Properties predicted by machine learning (not simulated directly).

Calculations on amorphous Pb<sub>0.53</sub>Zr<sub>0.47</sub>O<sub>1.47</sub> with ML-r²SCAN+rVV10 (remark: a learned potential made the glass) yield a Young's modulus of 54 GPa.
With ML-r2SCAN, we obtain for the (111) surface of Tm3BeSn (space group Pm-3m) a work function of 3.7 eV.
Calculations on amorphous In73Ga15Ag12 oxide with ML-r2SCAN (remark: a learned potential made the glass) yield a static dielectric constant of 16.
Calculations on the (0001) surface of V2InSe (space group P63/mmc) with an ML model of the study of adsorption in HSE06+D4 (starting from r²SCAN's structures) yield an adsorption energy of S by HSE06+D4 of -3.0 eV.
With ML-r²SCAN with HSE06 band edges, we obtain for ZrNi on diamond(110) (remark: this method failed a lab check) an electron barrier of 4.3 eV.
Calculations on amorphous Mo80P20 with ML-r2SCAN (remark: a learned potential made the glass; the modulus is about 15% above a fully relaxed glass's) yield a Young's modulus of 192 GPa.
With ML-r2SCAN, we obtain for the (001) surface of CoAuZn6 (space group P4/mmm) a work function of 4.3 eV.
With ML-r2SCAN, we obtain for gallium vanadate (space group Cmcm, orthorhombic) an electron effective mass of 4 m_e.